Estimated by a model fitted to DFT

a film of HfSi(001) [Pnma] on Zr3AlN(001) [Cmcm] was studied in surrogate r²SCAN+rVV10, where its ideal work of separation (W_sep) equals 2.8 J/m2.
a film of Co2AlSi2(11-20) [P-3m1] on ZrN(100) [Fm-3m] was studied in surrogate r²SCAN+rVV10, where its ideal work of separation (W_sep) equals 2.3 J/m2.